formula; symmetry; method; predicted band gap [eV]
Cs2RbNpTl3Cl11; Cm; ML-DFT-HSE06; 1.67
LiInSeTe; F-43m; ML-DFT-HSE06; 1.37
LiLaNb4O12; I4/mmm, no. 139; ML-DFT-HSE06; 2.98
VO(IO3); Pca2_1, no. 29; ML-DFT-HSE06; 2.44
CaLa3Mn2Si2O12; P4/nmm, no. 129; ML-DFT-HSE06; 1.08
MnTeO4; Pmn2_1, no. 31; ML-DFT-HSE06; 1.51
NbNi5; Cmmm; ML-DFT-HSE06; 0.00
Ba3LaSiBi5O14; P2, no. 3; ML-DD-r²SCANH with spin-orbit coupling; 3.40